Estimated by a model fitted to DFT

ML-estimated r2SCAN+rVV10 gives a film of hexagonal Hf5Ge3(10-10) on tetragonal Hf3Ge2(100) a work per unit area to separate the interface into two free surfaces of 3.46 J m⁻².